Properties predicted by machine learning for possibly hypothetical materials:

Formula	Symmetry	Functional	First-order pressure coefficient of the electronic gap [meV/GPa]
Fe₂InSc₄YO₁₂	P-1, no. 2	ML-r2SCAN+U	2
Ta₄BeO₁₁	P6₃22, no. 182	ML-r2SCAN	21
caesium tungstate (Cs₂WO₄)	Pnma, no. 62	ML-r2SCAN	153
Ca3Mn2Cu2P4	P-3m1	ML-r2SCAN	-20
Sr₅B₃O₉F	Cm, no. 8	ML-r2SCAN	69
Ti₃Hf₂MgO₈	C2/m, no. 12	ML-r2SCAN+U	-7
Ca3MnO3	Cmcm	ML-r2SCAN	-5
Ca9Mg9Si10	R32	ML-r2SCAN	-8
Pt₉Mg₃O₁₆	R-3m, no. 166	ML-r2SCAN+U	3
WCuBa₂O₆	C2/m, no. 12	ML-r2SCAN+U	-23
Tl₃CsF₄	P6₃/mmc, no. 194	ML-r2SCAN	-99
TiIn₂NiO₆	R3, no. 146	ML-r2SCAN+U	7
PtMgTeO₆	P312, no. 149	ML-r2SCAN	15
Ag₃AcV₂O₈	C2/m, no. 12	ML-r2SCAN	-10
Sn₂NiMnTe₄C₄O₄	C2, no. 5	ML-r2SCAN+rVV10	-134
Na2ZrTeO6	R3	ML-r2SCAN	49
GdAg₁₅Al₇B₈O₃₂H	P1, no. 1	ML-r2SCAN	10
CsSi2Se2Cl4	Pna21	ML-r2SCAN+rVV10	-56
GeC	P3m1	ML-r2SCAN	19
V₁₈H₃₀O₂₄Zn₃	C2, no. 5	ML-r2SCAN+rVV10	-10
Sr5As2O2	Fmmm	ML-r2SCAN+rVV10	48
Ni₂CuAs₉O₂₇	C2/m, no. 12	ML-r2SCAN	8
IrLaBaH₆Te	P2/m, no. 10	ML-r2SCAN	7
Li₂Nb₄O₁₉S₄	P-1, no. 2	ML-r2SCAN	1
Fe₃Al₂La₅F₃₀	Cmme, no. 67	ML-r2SCAN+U	2
Al₆Be₃Ca₂Na₂Si₁₄O₄₃	P-1, no. 2	ML-r2SCAN	47
SbAsSe₃	Cmmm, no. 65	ML-r2SCAN+rVV10	-58
SnCs₂H₄F₁₀	P2₁/c, no. 14	ML-r2SCAN	61
Zn₂HgTl₃F₉	P-3m1, no. 164	ML-r2SCAN	-9
Si₃H₁₉NLi₂O₁₂V₂	P-1, no. 2	ML-r2SCAN+rVV10	-5
GaHgAgS₃	Cm, no. 8	ML-r2SCAN+rVV10	38